ML-r²SCAN+rVV10 predicts that NaSnP₂ in P4̄2₁m, tetragonal has a shear modulus of 17 GPa.
ML-r²SCAN+rVV10 predicts that amorphous Sb17Te71Se12 (remark: a learned potential made the glass) has a Young's modulus of 20 GPa.
ML-r²SCAN+rVV10 gives TeO₃(101̄1) (R3̄c)/ScTaO₄(010) (P2/c) (remark: this method failed a lab check) a work of separation of 1.8 J/m².
ML-r²SCAN with hybrid band edges gives an a-PrO₀.₆N₀.₆/1L WS₂ stack (remark: a learned potential made the glass; this method failed a lab check; 4f levels left out) an electron barrier of 1.5 eV.